Estimated by a model fitted to DFT

- R-3c FeBO₃(0001) with a Pm-3m ThTe(111) overlayer: estimated r2SCAN+rVV10 (remark: this method failed a lab check: work of separation) work of separation (WoS) 3.06 J/m^2
- Pm-3m NdHg(100) with an I4/mmm VNi₃(001) overlayer: estimated r2SCAN+rVV10 work of separation (WoS) 3.44 J/m^2
- Pm-3m KZnF3(100) on F-43m BeTe(100): estimated r2SCAN+rVV10 work of separation (WoS) 1.44 J/m^2
- R-3m PdCoO₂(01-12) with a R-3m Y₂C(0001) overlayer: estimated r2SCAN+rVV10 work of separation (WoS) 4.01 J/m^2
- TiN(001) on a ZrSi₂(001) substrate: estimated r2SCAN+rVV10 (remark: this method has passed no lab check, and failed one on pairs that react) interfacial cleavage energy 1.79 J/m^2
- Fm-3m Al(100) with a Pm-3m NbIr₃(111) overlayer: estimated r2SCAN+rVV10 work of separation (WoS) 4.61 J/m^2
- I4/mcm KInTe₂(110) with a C2/m MgMoO₄(110) overlayer: estimated r2SCAN+rVV10 work of separation (WoS) 0.41 J/m^2
- Pnma Ca₂SiO₄(100) with a Pm-3n V₃Sn(110) overlayer: estimated r2SCAN+rVV10 (remark: this method failed a lab check: work of separation) work of separation (WoS) 1.91 J/m^2
- Pnma CaH₂(001) with a F-43m BAs(111)A overlayer: estimated r2SCAN+rVV10 work of separation (WoS) 2.09 J/m^2
- P-3m1 MgBr₂(0001) with a Pm-3m ScPd₃(100) overlayer: estimated r2SCAN+rVV10 (remark: this method failed a lab check: work of separation) work of separation (WoS) 0.4 J/m^2
- R-3m NaRhO₂(0001) with a 6H SiC(0001)B overlayer: estimated r2SCAN+rVV10 work of separation (WoS) 2.21 J/m^2
- I222 Ag₂BaSnS₄(001) with a Pnma BiF₃(100) overlayer: estimated r2SCAN+rVV10 work of separation (WoS) 0.57 J/m^2